At the ML-HSE06 level, orthorhombic Ca(OH)<sub>2</sub> (calcium hydroxide) (Pnma, #62) shows a high-frequency dielectric constant of 2.56.
At the ML-r²SCAN level, Sc3RhAg2 (P4/mmm) shows an E<sub>f</sub> of -0.54 eV per atom.
At the ML-r²SCAN with HSE06's shift level, glassy As<sub>13</sub>Ge<sub>48</sub>Sb<sub>10</sub>Te<sub>29</sub> (remark: a learned potential made the glass; this method failed a lab check) shows an estimated Tauc bandgap E<sub>g</sub> of 0.33 eV.
According to ML-r²SCAN, orthorhombic Co<sub>3</sub>Tb<sub>2</sub>Ge<sub>5</sub> (Ibam, #72) has an E<sub>f</sub> of -0.54 eV per atom.
According to ML-r²SCAN+rVV10, monoclinic Sn<sub>7</sub>Bi<sub>6</sub>Si<sub>3</sub>P<sub>12</sub> (C2, #5) has a directionally averaged lattice thermal conductivity κ<sub>l</sub> at 300 K for a monoisotopic composition (Peierls–Boltzmann equation, r2SCAN) of 1.95 W m-1 K-1.
According to ML-HSE06, a triclinic TlSc<sub>2</sub>La<sub>18</sub>O<sub>36</sub>(001) slab (P-1, #2) (from the bulk band edges) has a VBM depth below vacuum of 5.36 eV.
According to ML-r²SCAN with HSE06's shift, amorphous Sn38Zn30W17Zr15 oxide (remark: a learned potential made the glass; this method failed a lab check) has an estimated Tauc bandgap E<sub>g</sub> of 3.66 eV.
According to ML-HSE06 + spin-orbit coupling, the Si<sub>0.09375</sub>Ge<sub>0.90625</sub>–Si<sub>0.84375</sub>Ge<sub>0.15625</sub> heterointerface, (001) orientation, at the in-plane lattice constant of Si<sub>0.59</sub>Ge<sub>0.41</sub> (remark: this method failed a lab check) has an electron barrier from Si<sub>0.09375</sub>Ge<sub>0.90625</sub> into Si<sub>0.84375</sub>Ge<sub>0.15625</sub> of -0.48 eV.
According to ML-r²SCAN+rVV10, Ba5SrS6 (C2/m) has an average electron effective mass of 0.43 m0.
At the ML-r²SCAN level, triclinic NbCrO<sub>5</sub> (P1, #1) shows a rigidity modulus of 42.0 GPa.
At the ML-r²SCAN level, Ta as a dilute alloying solute in cubic Pt (platinum) (Fm-3m, #225) shows a heat of solution ΔH<sub>sol</sub> from the pure element of -3.84 eV.
At the ML-HSE06 + spin-orbit coupling level, InAs0.375P0.625/Al0.5Ga0.5As0.1875P0.8125 on Ge(110) (remark: this method failed a lab check) shows a hole barrier from InAs<sub>0.375</sub>P<sub>0.625</sub> into Al<sub>0.5</sub>Ga<sub>0.5</sub>As<sub>0.1875</sub>P<sub>0.8125</sub> of 0.59 eV.
At the ML-r²SCAN level, monoclinic Al<sub>3</sub>Ba<sub>2</sub>Si<sub>4</sub> (C2/m, #12) (remark: without LO-TO splitting) shows an ω<sub>max</sub>(Γ) of 414 cm^-1.
At the ML-PBEsol level, a hexagonal Zr<sub>5</sub>Ge<sub>3</sub>(10-10) slab (P6<sub>3</sub>/mcm, #193) shows an E<sub>surf</sub> of 2.04 J m-2.
At the ML-r²SCAN+rVV10 level, an orthorhombic LiK<sub>2</sub>CsCl<sub>4</sub>(010) slab (Cmcm, #63) shows a VBM depth below vacuum of 6.18 eV.
According to ML-r²SCAN+rVV10, Pnnm FeAs2(001) on P3221 SiO2(10-10) (remark: this method failed a lab check) has an ideal work of separation of 2.11 J m-2.
At the ML-r²SCAN level, hexagonal TiAg<sub>8</sub>O<sub>6</sub> (P6<sub>3</sub>cm, #185) shows a directionally averaged lattice thermal conductivity κ<sub>l</sub> at 300 K for a monoisotopic composition (Peierls–Boltzmann equation, r2SCAN) of 0.88 W m-1 K-1.
According to ML-GW (G0W0@r²SCAN), monoclinic AgAcS<sub>2</sub> (P2<sub>1</sub>/c, #14) has an estimated energy band gap of 2.57 eV.
According to an ML model of a learned potential, glassy Ga<sub>13</sub>S<sub>22</sub>Sb<sub>20</sub>Se<sub>45</sub> has a mass density (ρ) of 4.59 g/cc.
According to an ML model of the study of adsorption in HSE06+D4 (starting from r²SCAN's structures), a cubic PdLa(110) slab (Pm-3m, #221) has a ΔE_H* (HSE06+D4) of -0.67 eV.
According to ML-r²SCAN+U, a monoclinic MnNa<sub>2</sub>GeO<sub>4</sub>(010) slab (Pc, #7) has an E<sub>surf</sub> of 0.71 J m-2.
According to ML-r²SCAN+rVV10, the (110) surface of YPO4·2H2O (C2/c) has a VBM depth below vacuum of 7.10 eV.
According to ML-r²SCAN, a monoclinic SnHg<sub>7</sub>Cs<sub>16</sub>I<sub>8</sub>Br<sub>24</sub>(100) slab (Cm, #8) has an E<sub>surf</sub> of 0.09 J m-2.
At the ML-r²SCAN+rVV10 level, triclinic C<sub>9</sub>H<sub>10</sub>PbP<sub>3</sub>O<sub>9</sub> (P-1, #2) shows an estimated energy band gap of 3.89 eV.